Learned estimates of DFT results (not simulated directly):

| formula | space group | case | theory | remark | result |
|---|---|---|---|---|---|
| Si₀.₃₁C₀.₂₈N₀.₂₇H₀.₁₄ glass (density 2.905 g/cm³) | - | - | ML-r2SCAN+rVV10 | a learned potential made the glass | ΔEf -0.35 eV atom⁻¹ |
| GaAs/In₀.₁₈₇₅Al₀.₃₇₅Ga₀.₄₃₇₅As heterojunction, coherently strained to (110)-oriented GaAs | - | - | ML-HSE06 + spin-orbit coupling | this method failed a lab check | conduction band offset ΔEc (positive if lower in GaAs) 0.20 eV |
| monolayer WSSe (S side down) on Al(100) | - | - | ML-r2SCAN+rVV10 with HSE06 band edges | this method failed a lab check | Schottky barrier Φn 0.51 eV |
| S₂₆Sb₅Sr₅₃Te₁₆ glass | - | - | ML-r2SCAN+rVV10 | a learned potential made the glass | ΔEf -1.62 eV atom⁻¹ |
| Gd₃NbO₇ (010) (Cmcm)/La₂SiO₅ (100) (P2₁/c) | - | - | ML-r2SCAN+rVV10 | this method failed a lab check | interface separation energy 1.31 J/m² |
| a-BO₁.₂₉N₀.₁₄ in contact with InSb | - | - | ML-r2SCAN with hybrid band edges | a learned potential made the glass; this method failed a lab check | ΔEc (B₁O₁.₂₉N₀.₁₄ relative to InSb) 5.11 eV |
| amorphous As14Sb16Zn14S56 | - | - | ML-r2SCAN+D3 | a learned potential made the glass | formation energy E_f -0.31 eV atom⁻¹ |
| BaSnTeO6 | P-31c | (10-12) surface, from the bulk band edges | ML-DFT-HSE06 | - | VBM depth below vacuum 8.31 eV |
| InAs/AlAs0.0625Sb0.9375 on InP(001) | - | - | ML-HSE06 + spin-orbit coupling | this method failed a lab check | valence band offset ΔEv (positive if lower in AlAs₀.₀₆₂₅Sb₀.₉₃₇₅) -0.28 eV |
| Si₀.₂₁₈₇₅Ge₀.₆₈₇₅Sn₀.₀₉₃₇₅/Si heterojunction, coherently strained to (001)-oriented Si | - | - | ML-HSE06 + spin-orbit coupling | this method failed a lab check | valence band offset ΔEv (positive if lower in Si) 1.05 eV |
| TaLaO₄ | P2₁/c | O-site vacancy (VO), under the most favorable growth conditions for the defect | ML-r2SCAN with HSE06 band edges | further charges may be stable | formation energy for EF in the middle of the band gap -1.61 eV |
| PbZrO₃/CaSnₓGe₁₋ₓO₃ (x = 0.5) heterojunction, coherently strained to (001)-oriented LSAT | - | - | an ML model of a dielectric-dependent hybrid + spin-orbit coupling | this method failed a lab check | conduction band offset ΔEc (positive if lower in PbZrO₃) 0.03 eV |
| UNaO₃Cl | P2₁/m | - | ML-DFT-r2SCAN | - | ε(0) 10.7 |
| Bi₅Sn₃Tb | P4/mmm | - | ML-r2SCAN+rVV10 | - | shear modulus 13.8 GPa |
| Ca3(AsO4)2 | C2/c | (001) surface | ML-DFT-r2SCAN | - | VBM depth below vacuum 6.48 eV |
| Y₄ZrSi₇Pd₃ | I-4 | neutral Pd-site vacancy (VPd), Pd-rich regime | ML-DFT-r2SCAN | - | E_form 2.33 eV |
| glassy Ni₇₃P₁₉Zr₈ | - | - | ML-DFT-r2SCAN | a learned potential made the glass; the modulus is about 15% above a fully relaxed glass's | modulus of elasticity 124 GPa |
| a-SiO₂/a-HfO₂ heterostructure with a ternary oxide interlayer of 75 cation% La and 25 cation% Ce | - | - | ML-DFT-r2SCAN | a learned potential made the glass; this method failed a lab check; the HfO2 is largely crystalline | Vth change -0.578 V |
| Zr4V6Sn2C2Se5 | C2/c | - | ML-DFT-HSE06 | - | estimated electronic band gap 0.00 eV |
| monolayer GeSe on Cd(10-10) | - | - | ML-r2SCAN+rVV10 with HSE06 band edges | this method failed a lab check | Schottky barrier Φn 0.76 eV |
| CdS (10-10) (P6₃mc)/NdSb (100) (Fm-3m) | - | - | ML-r2SCAN+rVV10 | this method failed a lab check | interface separation energy 0.72 J/m² |
| Na₂Cs₂B₁₀O₁₇ | C2/c | - | ML-r2SCAN+rVV10, quasi-harmonic to first order | - | direction-averaged linear expansion coefficient αL(300 K) computed with the r2SCAN functional 12.3 ppm/K |
| Gd8W9Te3O48 | R3 | - | ML-DFT-HSE06 | - | ε(0) 8.8 |
| CuLaS₂ | P2₁/c | Cu-site vacancy (VCu) | ML-r2SCAN with HSE06 band edges | further charges may be stable | (0/-1) thermodynamic transition level above the valence band edge 0.02 eV |